Estimated by a model fitted to DFT

{"formula": "3C-SiC", "sg": "F-43m, No. 216", "case": "Ca_i migration, +2 charge state", "xc": "ML-DFT-HSE06", "migration barrier [eV]": 2.3}